Estimates, from a fitted model

# ML-estimated static dielectric constant; ML-estimated bulk modulus [GPa]; ML-estimated room-temperature thermal conductivity [W/(cm K)]; ML-estimated melting temperature [K]; ML-estimated characteristic Debye temperature [K]
Ag₂₁NbNaP₃Se₂₁ is 15 34.3 0.00226 882 139
Ba₃Te₂WO₁₀ is 15 55 0.0111 1445 252
CsNaO is 12 29.3 0.0118 884 197
Sc₂Se₃CrO₁₂ is 9 51 0.0234 1246 378
Cu2.49Ga0.51O4 is 14 155 0.060 1287 417
Ba₄Mg₃H₆Br₈ is 10 27.9 0.0122 969 211
EuH₁₂O₆F₃ is 5.9 30.8 0.0225 540 362
Cu₂Co₃Pr₃Si₂O₁₅ is 13 128 0.0271 1684 436
Cr₄Mg₃Ba₂Ge₂O₁₅ is 11 118 0.0230 1929 487
WTb₆O₁₂ is 20 155 0.0217 2353 402
Ba₂HoNbCe₀.₀₁₅₃La₀.₀₀₂₇O₆.₀₄ is 40 147 0.0289 2708 436
BaWSO6 is 11 53 0.0192 1198 267
YTiNbO6 (space group Pnma) is 30 146 0.0227 2030 528
NbLaSr₂O₆ is 33 125 0.0170 2433 399
NiV₂Sr₃O₉ is 14 120 0.0257 1808 452
AgC₄Cl₅ is 4.5 14.2 0.0120 504 172
In₀.₇Ga₀.₃P is 12 73 0.157 1302 335
PbC₀.₁₃Zr₀.₈₇O₃ is 90 107 0.0141 1591 331
La₀.₈Y₀.₂N₀.₉₄ is 90 123 0.0287 2245 379
CuFe2(SeO3)4 is 10 37.0 0.0243 917 295
CaGe₂B₂O₈ is 8.0 103 0.0371 1479 563
Rb3S4Ta is 6.9 17.3 0.0094 1146 152
YbH₃ is 14 56 0.052 997 347
Ba₀.₄₄Ca₀.₅₆TiO₃ is 583 146 0.0344 2007 510